Surrogate-model predictions for materials that may not exist (not first-principles results):

compound	symmetry	system	functional	remark	result
ordered Mg0.5Hg0.5S	I-42d, No. 122	Hg(Mg) center, under the most favorable growth conditions for the defect	ML-r²SCAN with HSE06 band edges	further charges may be stable	defect formation energy at mid-gap 0.0 eV
ordered W0.5Mo0.5S2	P-6m2, No. 187	Se(S) center, under the most favorable growth conditions for the defect	ML-r²SCAN+rVV10 with HSE06 band edges	further charges may be stable	defect formation energy at mid-gap 0.0 eV
Bi4SiSe7	P-3m1, No. 164	H(i) center	an ML model of the study of a defect (r²SCAN+rVV10, against HSE06's band edges)	further charges may be stable	E_f(defect) at EF = (EV + EC)/2 for the most favorable chemical potentials 0.8 eV
BaTeF	P2_1/c, No. 14	V(F) center, under the most favorable growth conditions for the defect	ML-r²SCAN+rVV10 with HSE06 band edges	further charges may be stable	defect formation energy at mid-gap 0.9 eV
ThOSe	P4/nmm, No. 129	Y(Th) center, under the most favorable growth conditions for the defect	ML-r²SCAN with HSE06 band edges	further charges may be stable	defect formation energy at mid-gap -0.1 eV
Bi2Mg2Ba	P-3m1, No. 164	La(Ba) center, under the most favorable growth conditions for the defect	ML-r²SCAN+rVV10 with HSE06 band edges	further charges may be stable	defect formation energy at mid-gap -0.2 eV
ordered Mg0.5Hg0.5Te	Pmn2_1, No. 31	Te(Hg) center, under the most favorable growth conditions for the defect	ML-r²SCAN+rVV10 with HSE06 band edges	further charges may be stable	defect formation energy at mid-gap 1.4 eV
Cs3Cd2VSe6	C2/c	interstitial Zn	an ML model of the study of a defect (r²SCAN+rVV10, against HSE06's band edges)	further charges may be stable	E_f(defect) at EF = (EV + EC)/2 for the most favorable chemical potentials 1.2 eV